Surrogate-model predictions

Calculations on Cmcm YGe(111) on Fm-3m Co2MnGe(100) with ML-estimated r2SCAN+rVV10 yield a work of separation of 3.29 J/m². With ML-estimated r2SCAN+rVV10, we obtain for hexagonal NbB₂(0001) grown on monoclinic V₂O₅(001) (remark: this method failed a lab check: work of separation) a work of separation of 3.63 J/m². With ML-estimated r2SCAN+rVV10, we obtain for hexagonal La(0001) grown on cubic LaB₆(111) a work of separation of 2.11 J/m². Calculations on tetragonal Ti₅Te₄(100) grown on tetragonal KAgO(101) with ML-estimated r2SCAN+rVV10 (remark: this method failed a lab check: work of separation) yield a work of separation of 0.72 J/m². With ML-estimated r2SCAN+rVV10, we obtain for CuZn(110) on SrHfO3(001) (orthorhombic perovskite structure) (remark: this method failed a lab check: a work of adhesion's change between two substrates) a work of separation of 1.06 J/m². Calculations on P4/mbm Nb3Si2(111) on Pnnm CuSe2(010) with ML-estimated r2SCAN+rVV10 yield a work of separation of 3.19 J/m². With ML-estimated r2SCAN+rVV10, we obtain for fcc Cu(111) grown on orthorhombic SrCO₃(100) (remark: this method failed a lab check: work of separation) a work of separation of 0.68 J/m². Calculations on I41/amd Mo2N(001) on R-3m KBiS2(10-14) with ML-estimated r2SCAN+rVV10 (remark: this method failed a lab check: work of separation) yield a work of separation of 1.66 J/m². With ML-estimated r2SCAN+rVV10, we obtain for HfO₂(010) (Pbca) grown on monoclinic InTaO₄(010) a work of separation of 2.86 J/m². With ML-estimated r2SCAN+rVV10, we obtain for L12 VIr₃(110) grown on A15 Nb₃Au(100) a work of separation of 5.86 J/m². Calculations on hexagonal BaAg₅(10-10) grown on NaTl-type LiGa(100) with ML-estimated r2SCAN+rVV10 yield a work of separation of 1.68 J/m². With ML-estimated r2SCAN+rVV10, we obtain for P63/mmc Zr2N2S(0001) on Pn-3m SiC2N4(111) a work of separation of 1.4 J/m². With ML-estimated r2SCAN+rVV10, we obtain for hexagonal Ru(10-10) grown on orthorhombic Ta₅B₆(010) a work of separation of 6.47 J/m². With ML-estimated r2SCAN+rVV10, we obtain for WC-type MoP(0001) grown on tetragonal Ba₂HfS₄(110) (remark: this method failed a lab check: work of separation) a work of separation of 2.27 J/m². With ML-estimated r2SCAN+rVV10, we obtain for monoclinic Y₂MoO₆(010) grown on rhombohedral SrCN₂(01-12) a work of separation of 1.11 J/m². Calculations on α-V₃S(100) grown on cubic GaP(110) with ML-estimated r2SCAN+rVV10 (remark: this method failed a lab check: work of separation) yield a work of separation of 2.31 J/m².